ML-RPBE gives the (100) facet of MgB₂C₂ [No. 58] an adsorption energy of N by RPBE of 1.19 eV.
ML-RPBE predicts that the (112̄1) facet of SrRh₃B₂ [No. 191] has an adsorption energy of CO by RPBE of -2.04 eV.
ML-RPBE predicts that the (0001) facet of CaMg₂In₂Sn₅ [No. 166] has an adsorption energy of OH by RPBE of -0.39 eV.
an ML model of the study of adsorption in HSE06+D4 (starting from r²SCAN's structures) gives the (101̄0) facet of LiBaN [No. 194] an adsorption energy of C by HSE06+D4 of 2.99 eV.
ML-RPBE predicts that the (0001) facet of STi₃ [No. 194] has an adsorption energy of CO by RPBE of -2.80 eV.
ML-r²SCAN predicts that the (100) facet of Rb₄BaNb₅O₁₅ [No. 12] has an adsorption energy of CO by r2SCAN of -0.76 eV.
ML-RPBE gives the (130) facet of PdRhCe [No. 63] an adsorption energy of N by RPBE of -0.31 eV.
ML-RPBE gives the (110) facet of HfCoPdGa [No. 216] an adsorption energy of S by RPBE of -2.59 eV.